Properties predicted by machine learning for known or invented materials (not simulated directly).

crystal  symmetry  system  functional  result
trigonal Al₅GeSb₃Te  P3₁21  -  ML-r²SCAN+rVV10  mean lattice thermal conductivity with one isotope of each element at 300 K by the Boltzmann equation in r2SCAN 22.7 W/(m K)
hexagonal AsLuAu₂Sb₂  P6₃/mmc  -  ML-DFT (r2SCAN)  bulk modulus 83 GPa
Nb2MoO7  P21/c  (010) surface  ML-DFT (r2SCAN)  work function 5.21 eV
R-3m CdCN2(11-20) on Pnma SrZnO2(001)  -  -  ML-r²SCAN+rVV10 with HSE06 band edges  valence offset (film less substrate) 0.73 eV